Surrogate-model predictions

{"formula": "P6/mmm CoSn(10-10) on P63/mmc Tc(10-10)", "xc": "ML-predicted r2SCAN+rVV10", "work per unit area to separate the interface into two free surfaces [J/m2]": 4.26}
{"formula": "I4/mmm NbGa3(112) on Pnma CaMnO3(010)", "xc": "ML-predicted r2SCAN+rVV10", "remark": "this method failed a lab check: work of separation", "work per unit area to separate the interface into two free surfaces [J/m2]": 2.52}
{"formula": "Ru7B3(10-10) on a SiTe2(10-10) substrate", "xc": "ML-predicted r2SCAN+rVV10", "work per unit area to separate the interface into two free surfaces [J/m2]": 2.68}
{"formula": "Au(100) on a CoF2(110) substrate", "xc": "ML-predicted r2SCAN+rVV10", "remark": "this method failed a lab check: work of separation", "work per unit area to separate the interface into two free surfaces [J/m2]": 0.74}
{"formula": "Fm-3m InTe(111) on P63/mmc InGaO3(0001)", "xc": "ML-predicted r2SCAN+rVV10", "remark": "this method failed a lab check: work of separation", "work per unit area to separate the interface into two free surfaces [J/m2]": 1.19}
{"formula": "ScRh3(100) on a Ca4Bi2O(001) substrate", "xc": "ML-predicted r2SCAN+rVV10", "remark": "this method failed a lab check: work of separation", "work per unit area to separate the interface into two free surfaces [J/m2]": 1.81}
{"formula": "PdHg(101) on a Pd4Se(100) substrate", "xc": "ML-predicted r2SCAN+rVV10", "work per unit area to separate the interface into two free surfaces [J/m2]": 2.84}
{"formula": "SrHg(100) on a LaSF(001) substrate", "xc": "ML-predicted r2SCAN+rVV10", "remark": "this method failed a lab check: work of separation", "work per unit area to separate the interface into two free surfaces [J/m2]": 1.11}
{"formula": "YGe(111) on a Cu15Si4(110) substrate", "xc": "ML-predicted r2SCAN+rVV10", "work per unit area to separate the interface into two free surfaces [J/m2]": 2.61}
{"formula": "Cu(001)/Ta2O5(110) stack", "xc": "ML-predicted r2SCAN+rVV10", "remark": "this method failed a lab check: a work of adhesion's change between two substrates", "reversible work per unit area to separate the interface into two free surfaces [J/m2]": 1.09}
{"formula": "Fd-3m YPt2(111) on P63mc GaN(10-10)", "xc": "ML-predicted r2SCAN+rVV10", "remark": "this method failed a lab check: work of separation", "work per unit area to separate the interface into two free surfaces [J/m2]": 2.5}
{"formula": "Fm-3m ZrN(100) on Cmcm InI(010)", "xc": "ML-predicted r2SCAN+rVV10", "remark": "this method failed a lab check: work of separation", "work per unit area to separate the interface into two free surfaces [J/m2]": 0.76}
{"formula": "ScAl3(110) on a LaH2(110) substrate", "xc": "ML-predicted r2SCAN+rVV10", "work per unit area to separate the interface into two free surfaces [J/m2]": 1.99}
{"formula": "SrZn2As2(0001) on a hexagonal CdSe(10-10) substrate", "xc": "ML-predicted r2SCAN+rVV10", "work per unit area to separate the interface into two free surfaces [J/m2]": 0.82}
{"formula": "Ni(100) on a Sr2Ru3O10(10-1) substrate", "xc": "ML-predicted r2SCAN+rVV10", "work per unit area to separate the interface into two free surfaces [J/m2]": 3.12}
{"formula": "PdSi(101) on a SiSe2(010) substrate", "xc": "ML-predicted r2SCAN+rVV10", "remark": "this method failed a lab check: work of separation", "work per unit area to separate the interface into two free surfaces [J/m2]": 0.56}
{"formula": "GaP(111)B on a Tb2O2Te(101) substrate", "xc": "ML-predicted r2SCAN+rVV10", "work per unit area to separate the interface into two free surfaces [J/m2]": 1.2}
{"formula": "HfB2(10-11) on a SrSnO3(010) substrate", "xc": "ML-predicted r2SCAN+rVV10", "remark": "this method failed a lab check: work of separation", "work per unit area to separate the interface into two free surfaces [J/m2]": 2.67}
{"formula": "Pd2Si(0001) on a HfS2(0001) substrate", "xc": "ML-predicted r2SCAN+rVV10", "remark": "this method failed a lab check: work of separation", "work per unit area to separate the interface into two free surfaces [J/m2]": 1.03}
{"formula": "CoAl(110) on Sr-ended SrZrO3(101) (orthorhombic perovskite structure)", "xc": "ML-predicted r2SCAN+rVV10", "remark": "this method failed a lab check: a work of adhesion's change between two substrates", "reversible work per unit area to separate the interface into two free surfaces [J/m2]": 1.24}
{"formula": "TiSe2(0001) on a Ta(100) substrate", "xc": "ML-predicted r2SCAN+rVV10", "work per unit area to separate the interface into two free surfaces [J/m2]": 2.41}
{"formula": "YMg(110) on an ErMg(110) substrate", "xc": "ML-predicted r2SCAN+rVV10", "work per unit area to separate the interface into two free surfaces [J/m2]": 2.23}
{"formula": "Cd(0001) on ZrSiO4(100) (zircon structure)", "xc": "ML-predicted r2SCAN+rVV10", "remark": "this method failed a lab check: a work of adhesion's change between two substrates", "reversible work per unit area to separate the interface into two free surfaces [J/m2]": 0.51}
{"formula": "TbAs(100) on a fcc Co(111) substrate", "xc": "ML-predicted r2SCAN+rVV10", "work per unit area to separate the interface into two free surfaces [J/m2]": 2.45}
{"formula": "InGaAs2(100) [zincblende (110)] on a BaMoO4(001) substrate", "xc": "ML-predicted r2SCAN+rVV10", "work per unit area to separate the interface into two free surfaces [J/m2]": 0.49}
{"formula": "Ti2GaN(0001) on a ScNbO4(110) substrate", "xc": "ML-predicted r2SCAN+rVV10", "remark": "this method failed a lab check: work of separation", "work per unit area to separate the interface into two free surfaces [J/m2]": 2.76}
{"formula": "CuZn(110)/Ta-terminated TaB2(0001) stack", "xc": "ML-predicted r2SCAN+rVV10", "remark": "this method has passed no lab check, and failed one on pairs that react", "reversible work per unit area to separate the interface into two free surfaces [J/m2]": 3.99}
{"formula": "I4/mcm Ni2B(211) on R-3 Mo3Te4(10-11)", "xc": "ML-predicted r2SCAN+rVV10", "work per unit area to separate the interface into two free surfaces [J/m2]": 1.59}
{"formula": "ZrSi2(001) on an Y3Ge5(010) substrate", "xc": "ML-predicted r2SCAN+rVV10", "work per unit area to separate the interface into two free surfaces [J/m2]": 1.85}
{"formula": "PrOI(001) on a B6P(10-11) substrate", "xc": "ML-predicted r2SCAN+rVV10", "work per unit area to separate the interface into two free surfaces [J/m2]": 0.28}
{"formula": "Fd-3m HfMo2(100) on P63/mmc MnAs(10-10)", "xc": "ML-predicted r2SCAN+rVV10", "work per unit area to separate the interface into two free surfaces [J/m2]": 3.12}
{"formula": "I41/amd Sn(110) on Im-3m Ra(110)", "xc": "ML-predicted r2SCAN+rVV10", "work per unit area to separate the interface into two free surfaces [J/m2]": 1.57}